Machine-learning estimates, not calculations

With ML-predicted HSE06 hybrid DFT, we obtain for As on Si's site next to interstitial vanadium (V, which isn't a vacancy) in zinc-blende SiGe [F-43m] (an ordered alloy) (remark: shallow levels aren't counted) a transition level above valence band (+1/0) of 0.83 eV.